Estimates, from a fitted model

# ML-estimated Debye temperature θ_D [K]
Mo5Si2.42P0.58: 463
EuMn2Ni3Sb4: 242
Sr3ZrZn6: 228
Al8Co17W17Cu8Fe17Ni33: 409
P63/mmc ZrBi2Pd: 169
Ca2ZnSb2: 255
YbPdNi4: 334
P6/mmm LaB5: 766
LaCe2Pt: 138
Nb5SiB2: 559
SiBeAs2: 457
K0.26Na0.74TaO3: 519
LuPdSn: 249
MgCu5: 328
LaRh3In: 241
HfTaTiN3: 538
Pd2P0.72Os0.15Ir4.85Sn2: 240
ZrBi2Sn: 170
Ba2Cu3Cr0.95Y0.05O6.85: 337
Se2Pt3B: 184
TlHoS2: 210
K2Cr3Ge3: 255
La3AgGeSe7: 226
YB2Os3: 364
LaSr0.24Ba0.76NiO4: 359
Mo2Ru: 388
Cu2NiSnS4: 293
Cr0.5Ru0.5: 431
Er2InS2: 231
RhCoSb: 303
SrAuSc: 183
YRh3: 297